Estimates from a network trained on simulations for materials that may not exist (not simulated directly).

| compound | space group | system | theory | remark | result |
|---|---|---|---|---|---|
| Cd4RbAs3 | No. 123 | (101) surface, from the bulk band edges | ML-r²SCAN+rVV10 | - | ionization potential 3.63 eV |
| Ti5C4N | No. 166 | (10-11) surface | ML-r²SCAN | - | surface energy 3.38 J/m2 |
| Ti7HfRa8Te24 | No. 149 | - | ML-HSE06 | - | predicted band gap 0.67 eV |
| GaS monolayer supported on TaN(100) | - | - | ML-r²SCAN+rVV10 | - | unrelaxed work of separation 2.09 J/m² |
| Cr3Pt on amorphous HfO2 | - | - | ML-r²SCAN | a learned potential made the glass | unrelaxed work of separation 2.76 J/m² |
| orthorhombic Ag2GeO3(010) covered by fcc Au(111) | - | - | ML-r²SCAN+rVV10 with HSE06 band edges | this method failed a lab check | electron barrier 0.32 eV |
| amorphous Zr73Hf17Ta10 oxide | - | - | ML-r²SCAN+rVV10 | a learned potential made the glass | formation energy -3.61 eV/atom |
| ZnAlLa3Cs2TeO10 | No. 173 | - | ML-r²SCAN | - | electron effective mass 1.92 m_e |